Estimates, from a fitted model

For each compound: ML-estimated heat conductivity [W/(m K)]; ML-estimated volume per atom [Å³ per atom]; ML-estimated melting temperature [K]; ML-estimated modulus of rigidity [GPa]; ML-estimated enthalpy of formation ΔH_f [eV/atom]
C$_{2}$Br$_{7}$ is 1.4, 30, 267, 4.69, 0.04
Cu2BeSnSe4 is 3.3, 21, 1201, 29.5, -0.49
As$_{2}$Tl$_{4}$Se$_{11}$ [P-1] is 0.58, 28, 658, 9.1, -0.20
Yb(HO)$_{3}$ is 3.5, 8.8, 1020, 38.2, -2.07
SbAg$_{3}$Se$_{4}$ [I-42m] is 0.48, 26, 852, 11.5, -0.15
LiCaBi is 2.6, 26, 1317, 26.9, -0.89
Sc2V4Sn2BMo is 5.4, 16.2, 1694, 71, -0.41
FeNiO$_{2}$ is 11, 10.0, 1782, 65, -1.37
Ca$_{0.4}$Mg$_{0.6}$SiN$_{2}$Yb$_{0.02}$O$_{0.03}$ is 7.7, 11.4, 1974, 93, -1.45
DySbPd is 2.4, 23, 1781, 46.1, -1.21
HoLiTe$_{2}$ is 1.5, 28, 1604, 21.4, -1.46
V$_{2}$Co$_{3}$Ru$_{3}$O$_{14}$ is 3.2, 11.6, 1367, 45.5, -1.59
Nd3Al5Se12 [Ia-3d] is 1.4, 25, 1399, 27.5, -1.51
OBr$_{6}$ [Pnma] is 0.76, 31, 261, 4.49, -0.14
Ho$_{2}$Te$_{1.757}$Se$_{0.1}$S$_{1.142}$ is 1.1, 28, 1782, 28.0, -1.89
Tl$_{1.98}$K$_{0.02}$S is 0.70, 29, 725, 7.2, -0.34
NbCu3Te3.83Se0.17 is 2.8, 26, 1238, 22.3, -0.35
VAgGeO$_{5}$ is 1.7, 12.5, 1078, 33.4, -1.79
RbHoTe$_{2}$ is 1.6, 36, 1587, 18.3, -1.58
Al$_{0.9}$PH$_{0.1}$ is 15, 19.8, 1827, 42.6, -0.67
LaI$_{3}$O$_{12}$ is 2.0, 15.6, 817, 24.2, -0.81
Rb$_{4}$Na$_{2}$LuFe$_{2}$F$_{15}$ is 1.8, 15.6, 1060, 23.6, -3.18
PdSiSe$_{3}$ is 4.6, 24, 1013, 12.6, -0.48
Cs$_{0.3}$Na$_{0.7}$MgBi is 2.0, 31, 999, 15.4, -0.52
BaMn$_{0.02}$Al$_{1.98}$O$_{4}$ is 3.0, 15.0, 2050, 42.4, -3.44
Ce11Si10 is 4.6, 25, 1836, 38.8, -0.79
Fe0.9Yb0.1BO3 is 10, 9.4, 1484, 73, -2.29
Na$_{2}$YLuF$_{8}$ is 3.4, 12.7, 1182, 33.6, -4.00
NaSb$_{0.8}$Bi$_{0.2}$Te$_{2}$ is 0.55, 31, 892, 14.5, -0.49
MgGeP$_{2}$ is 21, 22, 1318, 32.9, -0.41
Zn$_{0.93}$Be$_{0.07}$Se is 6.4, 22, 1647, 30.2, -0.87
Na$_{6}$Ge$_{5}$Se$_{10}$ is 1.1, 26, 809, 13.3, -0.78